Estimates, from a fitted model

Columns: ML-estimated band gap [eV]; ML-estimated θ_D [K]; ML-estimated modulus of compression [GPa]; ML-estimated volume per atom [Å³ per atom]
S0.3Sb2Se2.7 [Pnma, No. 62] 1.17, 179, 29.5, 26.8
Sr5(Ni2Se5)2 0.55, 226, 47.6, 23.6
TePb0.96Ge0.04 0.30, 169, 41.0, 33.0
Sr5Sn2As5.94P0.06 0.60, 247, 47.0, 28.9
barium mercury sulfide (BaHg2S3) 2.05, 180, 40.0, 26.5
SnH5CI2.6Cl0.4N2 [Amm2, No. 38] 1.68, 148, 10.0, 20.4
Ta1.9Nb0.1NiS5 [Cmcm] 0.29, 258, 57, 19.59
Hg3K6S2Te4 2.04, 139, 17.5, 35.3
Ba3S0.01Mo0.99NbO8.5 3.38, 321, 68, 15.35
beryllium copper tin sulfide (BeCu2SnS4) 1.73, 350, 80, 18.41
Rb2Zr0.08V0.92AgS4 1.79, 178, 19.9, 28.1
potassium terbium selenide (KTbSe2) 3.02, 236, 39.2, 29.0
Ba3BiClSe4 1.74, 183, 34.9, 32.0
HI4Co2 2.09, 120, 14.0, 28.7
H6C2SeCl2O 3.86, 219, 10.2, 12.97
La3CoGaS4.2Se2.8 [P6_3, No. 173] 1.57, 250, 59, 23.7
Cd0.1TePb0.9 0.35, 167, 40.8, 33.0
sodium chromium silver selenide (NaCr2AgSe7) 0.93, 194, 36.8, 22.6
W0.7Si0.3Se2 1.31, 205, 42.4, 21.9
Cu7GeIS5 1.74, 267, 71, 18.18
potassium silver chloride (KAgCl2) 4.27, 189, 27.2, 25.4
K2Cd(SO3)2 5.28, 304, 37.5, 15.63
NaInTe1.7O0.3 1.54, 152, 24.1, 29.4
Ga2Mo3S12 1.95, 225, 18.1, 24.0
BeTe0.8S0.2 2.83, 361, 72, 20.3
Ge0.92Sn0.08S2 3.26, 240, 21.0, 24.8
zinc cadmium oxide (Zn0.5Cd0.5O) 2.72, 340, 132, 12.93
AsS2TeYb 1.03, 202, 40.5, 24.9
GePRh 0.74, 438, 167, 15.24
indium bismuth sulfide (In12.24Bi13.76S38) 1.39, 212, 44.0, 23.7
Ni0.04P2Rh0.96 0.90, 563, 186, 14.80
rubidium niobium lithium selenide (Rb2NbLiSe4) [Fddd, No. 70] 2.40, 145, 15.8, 32.1